an ML model of the study of adsorption in HSE06 (starting from r2SCAN's structures) gives the (110) surface of Ga7AlSb8 in F-43m an adsorption energy E_ads of O at the HSE06 level of 0.17 eV. ML-r2SCAN+rVV10 predicts that a dilute Te solute on C's site in C in P63/mmc has a solution energy E_sol (elemental solute reference) of 5.02 eV. ML-r2SCAN predicts that NiSb2 on AlGaSb2(110) has an interfacial energy per unit area (γ_int) of 0.72 J/m^2. ML-HSE06 gives orthorhombic AgBa₃Ga₃Si₆O₂₀ in Ama2 an estimated band gap of 4.81 eV. ML-r2SCAN+rVV10 gives Ca2FeNiZn2 in P-4m2 a plasma energy of 3.07 eV. ML-r2SCAN+rVV10 gives amorphous 31.6Al₂O₃-34.2PbO-30.3HfO₂-3.9SiO₂ (mol%) (remark: a learned potential made the glass) a volumetric mass density of 6.42 g cm⁻³. ML-r2SCAN+rVV10 predicts that amorphous 31.6Al₂O₃-57.9HfO₂-10.5TiO₂ (mol%) (remark: a learned potential made the glass) has a formation energy per atom (E_form) of -3.46 eV/atom. ML-r2SCAN gives LiBSe2O8 in P-4 a shear modulus of elasticity of 19.2 GPa. ML-r2SCAN predicts that amorphous 75.5MgO-17.3SiO₂-5.1TiO₂-2Al₂O₃ (mol%) (remark: a learned potential made the glass) has a formation energy per atom (ΔE_f) of -2.91 eV/atom. ML-r2SCAN gives SrAu2Ge in Cmcm an incompressibility of 66 GPa. ML-r2SCAN+rVV10 predicts that triclinic Cs₃Ga₂BTe₂S₄ in P1̄ has an incompressibility of 14.3 GPa. an ML model of a dielectric-dependent hybrid + spin-orbit coupling predicts that the β-In₀.₅Al₀.₅GaO₃/β-Ga₁.₂₅Al₀.₇₅O₃ heterojunction, (010) orientation, at the in-plane lattice constant of β-Al₀.₂₅Ga₁.₇₅O₃ (remark: this method failed a lab check) has a CBO (second layer relative to the first layer) of 0.94 eV.